{"compound": "I4mm Pb2ZrTiO6(100) [perovskite (110)] on Fm-3m PbSe(100)", "method": "ML-r2SCAN+rVV10 with HSE06 band edges", "valence-band offset (film minus the substrate) [eV]": -2.1}
{"compound": "ThSe2(101) on top of SrCaGe(101)", "method": "ML-r2SCAN+rVV10 with HSE06 band edges", "valence-band offset (film minus the substrate) [eV]": -1.1}
{"compound": "F-43m BAs(110) on P-1 HfZrO4(001) [baddeleyite (001)]", "method": "ML-r2SCAN+rVV10 with HSE06 band edges", "valence-band offset (film minus the substrate) [eV]": 3.9}
{"compound": "Nb2O5(100) on top of CdTe(110)", "method": "ML-r2SCAN+rVV10 with HSE06 band edges", "valence-band offset (film minus the substrate) [eV]": -3.1}
{"compound": "CdSnP2(100) on top of Cs2PtCl6(111)", "method": "ML-r2SCAN+rVV10 with HSE06 band edges", "valence-band offset (film minus the substrate) [eV]": 2.0}
{"compound": "NaBr(110) on top of BaAl2O4(0001)", "method": "ML-r2SCAN+rVV10 with HSE06 band edges", "valence-band offset (film minus the substrate) [eV]": 0.6}
{"compound": "BaTe2(112) on top of NiTiO3(0001)", "method": "ML-r2SCAN+rVV10 with HSE06 band edges", "valence-band offset (film minus the substrate) [eV]": 2.9}
{"compound": "Ge2Sb2Te5(0001) on top of BaSiF6(11-20)", "method": "ML-r2SCAN+rVV10 with HSE06 band edges", "valence-band offset (film minus the substrate) [eV]": 5.7}
{"compound": "BiCuS2(001) on top of CaZnF4(112)", "method": "ML-r2SCAN+rVV10 with HSE06 band edges", "valence-band offset (film minus the substrate) [eV]": 4.2}
{"compound": "Bi2O2Se(101) on top of NiTiO3(0001)", "method": "ML-r2SCAN+rVV10 with HSE06 band edges", "valence-band offset (film minus the substrate) [eV]": 1.4}
{"compound": "monoclinic Al2O3(100) on top of BaSrTi2O6(100) [perovskite (110)]", "method": "ML-r2SCAN+rVV10 with HSE06 band edges", "valence-band offset (film minus the substrate) [eV]": 0.2}
{"compound": "FeSe2(010) on top of CaCN2(01-12)", "method": "ML-r2SCAN+rVV10 with HSE06 band edges", "valence-band offset (film minus the substrate) [eV]": 1.3}
{"compound": "ZnSe(100) on top of CaMg2Bi2(01-11), lattice match 4", "method": "ML-r2SCAN+rVV10 with HSE06 band edges", "valence-band offset (film minus the substrate) [eV]": -1.8}
{"compound": "Cu2MgSiS4(010) on top of LaN(100), lattice match 2", "method": "ML-r2SCAN+rVV10 with HSE06 band edges", "valence-band offset (film minus the substrate) [eV]": -1.3}
{"compound": "AgYTe2(001) on top of AgTcO4(001)", "method": "ML-r2SCAN+rVV10 with HSE06 band edges", "valence-band offset (film minus the substrate) [eV]": 2.3}
{"compound": "Ba2ZrS4(001) on top of RbN3(101)", "method": "ML-r2SCAN+rVV10 with HSE06 band edges", "valence-band offset (film minus the substrate) [eV]": 1.4}